{"formula": "KYMgCdSe2S2", "sg": "R3m", "case": "(10-14) face, from the bulk band edges", "xc": "ML-HSE06", "valence band maximum below the vacuum level [eV]": 5.5}
{"formula": "Tl2CaCeS4", "sg": "Fddd", "case": "(101) face, from the bulk band edges", "xc": "ML-r2SCAN+rVV10", "valence band maximum below the vacuum level [eV]": 5.0}
{"formula": "NaH", "sg": "Fm-3m", "case": "(331) face, from the bulk band edges", "xc": "ML-HSE06", "valence band maximum below the vacuum level [eV]": 5.1}
{"formula": "RbKPuF6", "sg": "P-31c", "case": "(0001) face, from the bulk band edges", "xc": "ML-HSE06", "valence band maximum below the vacuum level [eV]": 6.6}
{"formula": "Sr2CaBiP", "sg": "P4/mmm", "case": "(001) face, from the bulk band edges", "xc": "ML-r2SCAN+rVV10", "valence band maximum below the vacuum level [eV]": 2.8}
{"formula": "Pb(SeO3)2", "sg": "P21/c", "case": "(10-2) face, from the bulk band edges", "xc": "ML-HSE06", "valence band maximum below the vacuum level [eV]": 8.7}
{"formula": "BaSrPrNbO6", "sg": "P-1", "case": "(110) surface, from the bulk band edges", "xc": "ML-r²SCAN", "remark": "4f levels left out", "valence band maximum below the vacuum level [eV]": 4.8}
{"formula": "MgSnSi4O10", "sg": "P4/ncc", "case": "(100) face, from the bulk band edges", "xc": "ML-r²SCAN", "valence band maximum below the vacuum level [eV]": 6.5}